Surrogate-model predictions for materials that may not exist (not calculations)

ML-PBEsol gives AsMnOs [Pnma, no. 62] a Fermi-level spin polarization magnitude of 0 %.

ML-r2SCAN predicts that Ca3MnS4 [P2/c, no. 13] has a largest magnetic moment from the spin density integrated over an atomic sphere of 4.5 μ_B.

ML-r2SCAN predicts that Ga3Ni6SiV6 [Pa-3, no. 205] has a crystal density of 7.6 g cm⁻³.

ML-r2SCAN+U predicts that Mg3Mn2O8Pb [P4mm, no. 99] has a bandgap pressure coefficient α_P of -1 meV/GPa.